Zn3AsSe2 [P1], (012) surface
functional: ML-r2SCAN+rVV10
specific surface energy: 0.54 J m-2

HfNb₂Te₆ [Amm2]
functional: ML-r2SCAN+rVV10
formation energy from the elements: -0.62 eV per atom

KRb₂Ca₃Y₃S₉ (130) [Cmcm]
functional: ML-r²SCAN
ΔE_C* (r2SCAN): 4.51 eV

La₂Ni₂Ga [Immm]
functional: ML-r²SCAN
predicted bandgap energy: 0.00 eV